Neither calculated nor measured, every value below is a machine-learned model's estimate of what the named method would find. Some random noise has been added.

The ML-predicted r2SCAN+rVV10 number for the work of adhesion (energy per area to part the interface into relaxed surfaces, leaving the impurity where the energy is lower) of an interface holding 1.2e15 atoms/cm² of O between Pb(111) and B-ended TaB2(0001) (aluminium diboride structure) (remark: this method has passed no lab check, and failed one on pairs that react) is 1.2 J/m².
Estimated interfacial work of separation for Si-ended X1 oxyorthosilicate-type La2SiO5(010) coated with Cu(111), with C at 0.18 monolayer coverage at the boundary (remark: not checked against measurements) (ML-predicted r2SCAN): 0.4 J/m².
The ML-predicted r2SCAN+rVV10 data give the impurity-modified work of separation for α-cristobalite-type SiO2(101) coated with Au(001), with C at 0.21 monolayer coverage at the boundary (remark: this method failed a lab check: a work of adhesion's change between two substrates) as about 0.42 J/m2.
The ML-predicted r2SCAN+rVV10 number for the work of adhesion (energy per area to part the interface into relaxed surfaces, leaving the impurity where the energy is lower) of Os(0001) deposited over C at 13.2 atoms per nm² on fluorite-type PbF2(110) (remark: this method failed a lab check: a work of adhesion's change between two substrates) is 0.58 J/m2.
In the ML-predicted r2SCAN+rVV10 description of Ni(111) in contact with Hf-ended SrHfO3(010) (orthorhombic perovskite structure) across an interface containing 5.0e14 atoms/cm² of H (remark: this method failed a lab check: a work of adhesion's change between two substrates), the film-substrate work of separation (including relaxation, with the impurity remaining on the surface where it is more stable) is 1.2 J/m².
ML-predicted r2SCAN+rVV10 | Re(0001) on tugarinovite-type MoO2(010) with 1/2 ML of F trapped beneath the film (remark: this method has passed no lab check, and failed one on pairs that react) | relaxed work of separation (cost per unit area of detaching the film, with the impurity on the more favourable face) | about 2.3 J/m²
With exchange and correlation described by ML-predicted r2SCAN, the relaxed separation work (lower of the values for leaving the impurity on the film or on the substrate) for the Zn(0001)/LaScO3(100) (orthorhombic perovskite structure) junction incorporating 0.86 ML of Cl (remark: not checked against measurements) is about 0.3 J/m2.
Turning to Ti-ended Ti2AlN(0001) (211 MAX structure) covered first with Cl at 0.43 monolayer coverage and then with Bi(0001) (remark: not checked against measurements), the ML-predicted r2SCAN work of separation amounts to 1.3 J/m2.
System: the interface between Pb(001) and ζ-Fe2N-type Mo2C(111) containing Cl at a coverage of 1.58 ML (remark: not checked against measurements); functional: ML-predicted r2SCAN; relaxed work of separation: 1.1 J/m².
Here the relaxed work of separation (impurity left on the energetically preferred surface) for the Pt(001)/paratellurite-type TeO2(101) interface after the addition of 4.6e14 atoms/cm² of C (remark: this method failed a lab check: a work of adhesion's change between two substrates) is given by ML-predicted r2SCAN+rVV10 as 0.78 J/m².
The ML-predicted r2SCAN number for the relaxed interfacial work of separation of CoAl(110) in contact with ZrO2(-111) (baddeleyite structure) across an interface containing a sheet density of 5.3e14 N atoms per cm² (remark: not checked against measurements) is 1.0 J/m².
Result for CuAu(101)/TiSi2(010) (C49 structure) with 12.8 atoms/nm² of Ti between film and substrate (remark: this method has passed no lab check, and failed one on pairs that react), ML-predicted r2SCAN+rVV10 level, interfacial work of separation: 3.95 J/m².
